Machine-learning estimates.

ML-PBEsol+U predicts that Mg2SrP2 (P1) has an electronic polarisability of 20.7 Å³ per formula unit.
ML-r2SCAN+rVV10 and PBEsol+U gives NaBa2SbS5 (Pnma) an electronic polarisability of 35.0 Å³ per formula unit.
ML-r2SCAN meta-GGA gives Sn3GeW4O16 (R3) an electronic polarisability of 43.6 Å³ per formula unit.
ML-HSE06 hybrid DFT predicts that FeNa8K4B3O12 (C2/c) has an electronic polarisability of 28.6 Å³ per formula unit.
ML-HSE06 hybrid DFT gives C18H18ClNO (P-1) an electronic polarisability of 31.6 Å³ per formula unit.
ML-r2SCAN and r2SCAN+rVV10 gives Ga2Ca2Te2S3 (P-3m1) an electronic polarisability of 36.8 Å³ per formula unit.
ML-r2SCAN meta-GGA predicts that GeV2S5 (I-4m2) has an electronic polarisability of 27.3 Å³ per formula unit.
ML-HSE06 hybrid DFT predicts that ZnCaO2 (Cm) has an electronic polarisability of 5.84 Å³ per formula unit.
ML-HSE06 hybrid DFT predicts that GdBa3RbBr15 (P2_1/c) has an electronic polarisability of 69 Å³ per formula unit.
ML-r2SCAN meta-GGA predicts that RuAg3F7 (Cm) has an electronic polarisability of 16.9 Å³ per formula unit.
ML-r2SCAN and r2SCAN+rVV10 predicts that C4H6O7Pr (R3m) has an electronic polarisability of 17.4 Å³ per formula unit.
ML-r2SCAN meta-GGA gives CaMoO4 (calcium molybdenum oxide) (P2/c) an electronic polarisability of 9.3 Å³ per formula unit.